- Fm-3m Au(111) on P63/mcm Zr5Ge3(10-10): ML-r2SCAN+rVV10 (remark: this method failed a lab check) ideal work of separation 3.58 J/m2
- cubic GaSb(110) deposited on orthorhombic BaMgF4(010): ML-r2SCAN+rVV10 (remark: this method failed a lab check) ideal work of separation 0.27 J/m2